Surrogate-model predictions

{"compound": "bixbyite In2O3", "system": "N on O's site next to interstitial Na", "method": "surrogate HSE06", "remark": "shallow levels aren't counted", "transition level above valence band (+1/0) [eV]": 1.44}
{"compound": "silicon", "system": "one Ag atom in place of a host Si atom in the first coordination shell of K substituting for Si", "method": "ML-predicted HSE06", "remark": "shallow levels aren't counted", "thermodynamic charge transition level (0/-1) from the valence band [eV]": 0.81}
{"compound": "wurtzite GaN", "space_group": "P63mc", "system": "Li on the Ga sublattice next to an interstitial N atom", "method": "ML-HSE06", "remark": "shallow levels aren't counted", "0/-1 level, VBM-referenced [eV]": 1.58}
{"compound": "bulk hexagonal BN", "system": "Ti occupying one B site paired with W at a site normally held by B at nearest-neighbour distance", "method": "ML-predicted HSE06", "remark": "shallow levels aren't counted", "energy of the -1/-2 transition above the valence band top [eV]": 5.41}